Rough figures, taken from calculations and perturbed at random.

With exchange and correlation described by approximate r2SCAN+rVV10, the work of separation for NaHF₂(01-12) (R-3m) grown on InSe(0001) (P6₃/mmc) is 0.61 J/m².
Density functional theory with approximate DFT (r2SCAN) puts the partition energy (inside Si0.75Ge0.25 less inside Si) for interstitial Li at the Si₀.₇₅Ge₀.₂₅/Si(110) interface (impurity sheet density 1.19×10¹⁴ cm⁻²) (remark: the alloy is an ordered stand-in) at about -0.2 eV.
Estimated transition level below conduction band (0/-2) for the Hᵢ-Mg_B associate in h-boron nitride (P6₃/mmc, no. 194) (approximate hybrid DFT (HSE06)): about 0.34 eV.
If you need the transition level above valence band (-2/-3) for Si on N's site next to Ti on Si's site in beta-Si3N4 (P63/m) (remark: some electrons of Si_N–Ti_Si(-3) may be the host's own), approximate PBE0 gives 5.88 eV.
Applied to the Y_Al-N_O associate in α-aluminium oxide (remark: N_O–Y_Al(+4) may not be converged; the host may rearrange around N_O–Y_Al(+3); the host may rearrange around N_O–Y_Al(+4)), approximate PBE0 gives the transition level above valence band (+4/+3) as 0.64 eV.
Entry for a ZnCdS (Zn content 81.25%)/ZnS heterostructure grown on Zn₀.₈₁₂₅Cd₀.₁₈₇₅S(110): approximate HSE06 + spin-orbit coupling hole barrier from the first layer into the second = about -0.06 eV.
The table lists the approximate DFT (r2SCAN) unrelaxed work of separation for PtV on an a-ZrO₂ substrate (remark: a learned potential made the glass) as about 3.13 J/m².
According to approximate DFT (r2SCAN), the activation energy of diffusion for vacancy-mediated gold diffusion on the copper sublattice in copper equals about 1.6 eV.
If you need the lowest energy found relative to the nearest pair (charge +4, 4.36 Å apart) for the S_C-S_C associate in 4H-carborundum (remark: S_C–S_C(+4) may not be converged), approximate DFT (r2SCAN) gives about -0.28 eV.
Our approximate hybrid DFT (HSE06) estimate of the segregation energy (from the interior of Si) for Cl as an interstitial at the interface of GaP on Si(001) (1.69×10¹⁴ per cm²) is about -0.08 eV.
The approximate r2SCAN+rVV10 with HSE06 band edges result for the valence offset (film less substrate) of SrSe(100) (Fm-3m) with a CdSe(10-10) (P6₃mc) overlayer is about 0.49 eV.
